Estimates, from a fitted model

# ML-estimated electronic dielectric constant; ML-estimated bulk modulus K [GPa]
AgAlMn<sub>2</sub>Se<sub>4</sub> (I-42m, no. 121) 5.7 54
FeI<sub>11</sub>La<sub>4</sub> 4.73 21.5
YNbS4 8.2 73
In0.39Ga0.61N 5.6 164
Al<sub>3</sub>Cd<sub>2</sub>Se<sub>8</sub>Tl<sub>3</sub> 6.6 27.9
Ba<sub>3</sub>S<sub>2</sub>Se 4.54 44.8
EuO<sub>0.5</sub>S<sub>0.5</sub> 6.7 74
plumbic bromide 4.84 11.3
Sr3Bi6Mo2O16 5.4 65
scandium(III) iodide (R-3, no. 148) 4.86 14.0
Bi<sub>4</sub>Ga<sub>3</sub>S<sub>12</sub>Y 8.1 38.7
Cd0.92Zn0.08As2 11.1 45.8
osmium(IV) bromide 6.2 13.0
AlErO<sub>3</sub> 3.69 211
Cu7BiO12 15.8 175
C<sub>6</sub>Hg<sub>2</sub> (P2<sub>1</sub>/c, no. 14) 5.4 39.9